Rough figures, taken from calculations and perturbed at random.

The ΔΦ<sub>Bn</sub> obtained with approximate r2SCAN (Ansatz, unrelaxed) for the Al dopant occupying Si site 2 in layer 2 of an amorphous Ti<sub>0.50</sub>(Si,Ge)0.50 contact to Si<sub>0.5</sub>Ge<sub>0.5</sub> (3 Ge and 1 Si nearest neighbors, sample 11) is 0.89 eV.
If approximate r2SCAN is used for a P–Al defect pair (P<sub>Si</sub>–Al<sub>Si</sub>) in zircon-type ZrSiO<sub>4</sub>, the resulting E(2-/0) - E<sub>VBM</sub> is about 4.68 eV.
Within approximate r2SCAN, the E(1-/0) - E<sub>VBM</sub> for C on O's site next to Zr on In's site in bixbyite In2O3 (Ia-3) (remark: at or just beyond a band edge in HSE06) comes to about 2.06 eV.
The predicted energy of the lowest-lying structure found with net charge 0 and pair distance 4.71 Å, referenced to the closest pair for a vacancy–vacancy defect pair (V<sub>As</sub>–V<sub>Al</sub>) in zinc-blende aluminium arsenide (F-43m), using approximate r2SCAN, is about 2.00 eV.
With approximate HSE06 + spin-orbit coupling, the segregation energy relative to the bulk for sample 13 of silicon contacted by amorphous Ti<sub>0.50</sub>Si<sub>0.50</sub> with the Si atom at site 2 of plane 1 (adjacent to 2 Ti and 3 Si) replaced by S is -1.37 eV.
Note on GaAs/AlAs on AlP0.6875Sb0.3125(001): valence band step from AlAs to GaAs with approximate HSE06 + spin-orbit coupling is 0.68 eV.
The approximate r2SCAN+rVV10 with HSE06 band edges E<sub>c</sub> − E<sub>F</sub> at the interface for a Cu<sub>3</sub>Au (111)/baryte-type barium sulfate (100) stack is 3.21 eV.
For a Ti–Si defect pair (Ti<sub>Hf</sub>–Si<sub>Hf</sub>) in zircon-type hafnium(IV) silicate (remark: Si_Hf–Ti_Hf(-4) may not be converged), approximate HSE06 gives the E(4-/3-) - E<sub>VBM</sub> as about 6.47 eV.
Entry for a vacancy–N defect pair (V<sub>Mo</sub>–N<sub>S</sub>) in molybdenite (moly disulfide) (P6<sub>3</sub>/mmc) (remark: N_S–v_Mo can rearrange into a lower defect): approximate HSE06 E<sub>b</sub> (positive means attraction) for neutral defects = about 0.88 eV.
Result for diffusion of the Si<sub>Cu</sub>-V<sub>Cu</sub> complex in fcc copper, approximate r2SCAN level, diffusion activation energy Q: 1.76 eV.
The predicted E<sub>b</sub> (positive means attraction) for neutral defects for a Zr–Ca defect pair (Zr<sub>Al</sub>–Ca<sub>Al</sub>) in 2H-aluminium nitride, using approximate HSE06, is about 4.50 eV.
In approximate HSE06, the E(1-/0) - E<sub>VBM</sub> associated with an Y–La defect pair (Y<sub>Ca</sub>–La<sub>Ca</sub>) in calcium difluoride (Fm-3m) (remark: the host may rearrange around La_Ca–Y_Ca(0); the host may rearrange around La_Ca–Y_Ca(-1)) is about 8.5 eV.
The conduction band step from GeTe to SrO<sub>2</sub> obtained with approximate r2SCAN+rVV10 with HSE06 band edges for germanium telluride (11-20) (R3m) covered by strontium peroxide (001) (I4/mmm) is about 2.4 eV.
Note on Fm-3m HfO2(110) on Pna21 MgGeN2(010): valence band step from MgGeN<sub>2</sub> to HfO<sub>2</sub> with approximate r2SCAN+rVV10 with HSE06 band edges is about -1.33 eV.
